# Approximate values from a learned model for materials that may not exist (not calculations)

Within ML-r2SCAN+rVV10 with HSE06 band edges, RbH (100) deposited on MgSe (100) is found to have an Ev(RbH) - Ev(MgSe) of -1.26 eV.
Within ML-r2SCAN+rVV10 with HSE06 band edges, Ca4Sb2O (001) deposited on KNdS2 (10-14) (remark: 4f levels left out) is found to have an Ev(Ca4Sb2O) - Ev(KNdS2) of 2.15 eV.
P21/c Ba2Bi2O5(100) on R-3c Al2O3(0001) was studied in ML-r2SCAN+rVV10 with HSE06 band edges, where its Ev(Ba2Bi2O5) - Ev(Al2O3) equals 1.58 eV.
Within ML-r2SCAN+rVV10 with HSE06 band edges, MgO (100) deposited on Ca2Si (001) is found to have an Ev(MgO) - Ev(Ca2Si) of -4.37 eV.